Surrogate-model predictions

When O_Si + V_Si complex in charge state +2 in SiC (space group P63mc) (4H) is calculated with surrogate r2SCAN, the migration energy is 7.21 eV. When Sn on the Hf sublattice directly beside one O atom in an interstitial position in polar orthorhombic HfO2 is calculated with ML-estimated HSE06, the neutral binding energy is 0.11 eV.